Estimates, from a fitted model

For each compound: ML-estimated melting temperature [K]; ML-estimated Youngs modulus [GPa]
MoSe4, 850 33.5
SeRuI, 1100 69
In2Co3Se2, 1200 114
I4Se, 380 13.9
AuSc2, 1600 97
In2Sn (Fm-3m), 380 20.7
W2Pb, 1900 171
PdFe2, 1500 161
Fe0.69Rh1.31, 1800 263
Pb0.02Sn0.98I2, 590 20.4
Si2Ag2S5, 920 33.5
F (Im-3m), 76 8.9
Ru8Gd26F9, 1400 80
BiRb3F6, 970 29.8
LaCs2Cl5, 1000 22.0
GeSb, 720 59